Values estimated by a neural network for real and hypothetical materials (not first-principles results)

formula; space group; method; mean electron mass [electron masses]
LuGa3O6 (lutetium gallium oxide); Pmmn; ML-DFT (r2SCAN); 0.30